Q: What does ML-r²SCAN+rVV10 give for Ca3MgMn6Pb2Se12 in #176?
A: The effective mass of holes is 1.41 m0.

Q: What does ML-r2SCAN meta-GGA give for lithium trisilicate in #57?
A: The effective mass of holes is 6.6 m0.

Q: What does ML-r2SCAN meta-GGA give for RbLuP4O12 in #14?
A: The effective mass of holes is 22.7 m0.

Task: estimate the ML-r2SCAN meta-GGA result for Na7Pt3Rh3Se12O2 in #1.
Answer: effective mass of holes 2.16 m0

Q: What does ML-r2SCAN meta-GGA give for Rb2WO3(SeO3) in #62?
A: The effective mass of holes is 10.4 m0.

Q: What does ML-r2SCAN meta-GGA give for KRb2Mg3Tl3F18 in P-1?
A: The effective mass of holes is 17.3 m0.

Task: estimate the ML-r2SCAN meta-GGA result for Na2HfSeS2 in #12.
Answer: effective mass of holes 0.86 m0

Task: estimate the ML-r²SCAN+rVV10 result for TlAgNpSe3 in Cmcm.
Answer: effective mass of holes 1.38 m0

Task: estimate the ML-r²SCAN+U result for Na3CoCu2PCO9 in P21/m.
Answer: effective mass of holes 8.1 m0

Q: What does ML-r²SCAN+rVV10 give for C10H13NO2S in #2?
A: The effective mass of holes is 9.4 m0.

Q: What does ML-r²SCAN+rVV10 give for C5H5NOS in #33?
A: The effective mass of holes is 5.8 m0.

Task: estimate the ML-r²SCAN+rVV10 result for RbAuUSe3 in Cmcm.
Answer: effective mass of holes 3.4 m0